ML-hybrid DFT (HSE06) predicts that a (0001)-oriented surface of Ba₂Ca₄Ge₃ (space group #174) (from the bulk band edges) has a valence band maximum below the vacuum level of 2.18 eV.